At the ML-r2SCAN meta-GGA level, crystalline Os in contact with a-ZrO₂ (remark: a learned potential made the glass; this method failed a lab check) shows a Φm,eff of 4.56 eV.
According to ML-r2SCAN meta-GGA, Mn₃Ti in contact with a-HfSiO₄ (remark: a learned potential made the glass; this method failed a lab check) has a Φm,eff of 4.06 eV.
According to ML-r2SCAN meta-GGA, Be₃Ti in contact with a-Al₂O₃ (remark: a learned potential made the glass; this method failed a lab check) has a Φm,eff of 3.76 eV.
At the ML-r2SCAN meta-GGA level, AlSr in contact with a-HfO₂, interfacial oxygen 2 nm⁻² (remark: a learned potential made the glass; this method failed a lab check) shows a Φm,eff of 3.31 eV.
At the ML-r2SCAN meta-GGA level, Bi3Ru on amorphous ZrO2 (remark: a learned potential made the glass; this method failed a lab check) shows a Φm,eff of 4.30 eV.
At the ML-r2SCAN meta-GGA level, TlTa on amorphous ZrO2 (remark: a learned potential made the glass; this method failed a lab check) shows a Φm,eff of 4.01 eV.
According to ML-r2SCAN meta-GGA, CrHf in contact with a-SiO₂ (remark: a learned potential made the glass; this method failed a lab check) has a Φm,eff of 3.68 eV.
According to ML-r2SCAN meta-GGA, AgZr on amorphous HfO2 (remark: a learned potential made the glass; this method failed a lab check) has a Φm,eff of 3.58 eV.
At the ML-r2SCAN meta-GGA level, La in contact with a-HfSiO₄ (remark: a learned potential made the glass; this method failed a lab check) shows a Φm,eff of 3.71 eV.
According to ML-r2SCAN meta-GGA, ReSb in contact with a-ZrO₂ (remark: a learned potential made the glass; this method failed a lab check) has a Φm,eff of 4.57 eV.
According to ML-r2SCAN meta-GGA, CuRu in contact with a-HfO₂ (remark: a learned potential made the glass; this method failed a lab check) has a Φm,eff of 4.14 eV.
At the ML-r2SCAN meta-GGA level, crystalline TiNiN₂ in contact with a-HfO₂, interfacial oxygen 4.5 nm⁻² (remark: a learned potential made the glass; this method failed a lab check) shows a Φm,eff of 4.97 eV.
At the ML-r2SCAN meta-GGA level, Ta₃Fe in contact with a-HfSiO₄, interfacial oxygen 4.5 nm⁻² (remark: a learned potential made the glass; this method failed a lab check) shows a Φm,eff of 4.32 eV.
At the ML-r2SCAN meta-GGA level, crystalline Ti₃WN₄ in contact with a-HfO₂, interfacial oxygen 4.5 nm⁻² (remark: a learned potential made the glass; this method failed a lab check) shows a Φm,eff of 4.94 eV.
According to ML-r2SCAN meta-GGA, crystalline Mo₃NbN₄ in contact with a-ZrO₂ (remark: a learned potential made the glass; this method failed a lab check) has a Φm,eff of 3.78 eV.
According to ML-r2SCAN meta-GGA, crystalline TaV in contact with a-SiO₂ (remark: a learned potential made the glass; this method failed a lab check) has a Φm,eff of 3.99 eV.